Approximate values from a learned model for known or invented materials:

ML-DFT-r2SCAN predicts that monoclinic BaCaC2O6 (space group P21/m) has a mean LO phonon frequency ω_LO of 43.9 meV.
ML-DFT-r2SCAN predicts that Y2(SN2)3 (space group R-3c) has a mean LO phonon frequency ω_LO of 53.0 meV.
ML-r2SCAN+rVV10 and r2SCAN gives Mg4GeS6 (space group Cc) a mean LO phonon frequency ω_LO of 37.5 meV.
ML-DFT-r2SCAN gives LaNa2BiO2Se2 (space group P4mm) a mean LO phonon frequency ω_LO of 28.7 meV.
ML-r2SCAN+rVV10 and r2SCAN gives cubic CsCl (space group Fm-3m) a mean LO phonon frequency ω_LO of 20.6 meV.
ML-DFT-r2SCAN predicts that triclinic ZrCdGeO5 (space group P-1) has a mean LO phonon frequency ω_LO of 59.7 meV.
ML-DFT-r2SCAN predicts that rhombohedral Li5NCl2 (space group R-3m) has a mean LO phonon frequency ω_LO of 51.4 meV.
ML-DFT-r2SCAN predicts that SrZr2F10 (space group C2/c) has a mean LO phonon frequency ω_LO of 46.4 meV.
ML-r2SCAN+rVV10 and r2SCAN gives CsCa8ErTe8S2 (space group P-1) a mean LO phonon frequency ω_LO of 24.9 meV.
ML-r2SCAN+rVV10 and r2SCAN predicts that trigonal MoOS (space group P-3m1) has a mean LO phonon frequency ω_LO of 58.9 meV.
ML-DFT-r2SCAN gives cubic Sc4SiS8 (space group F-43m) a mean LO phonon frequency ω_LO of 45.1 meV.
ML-DFT-r2SCAN predicts that orthorhombic SrBa3Ge4O12 (space group Pmmm) has a mean LO phonon frequency ω_LO of 56.8 meV.
ML-DFT-r2SCAN predicts that rhombohedral IrCuS2 (space group R-3m) has a mean LO phonon frequency ω_LO of 25.1 meV.
ML-DFT-r2SCAN gives rhombohedral InCa2SbO6 (space group R-3) a mean LO phonon frequency ω_LO of 60.2 meV.
ML-DFT-r2SCAN gives hexagonal SbSeF (space group P-6m2) a mean LO phonon frequency ω_LO of 25.7 meV.
ML-DFT-r2SCAN gives YSn4Ta3O13 (space group P1) a mean LO phonon frequency ω_LO of 55.7 meV.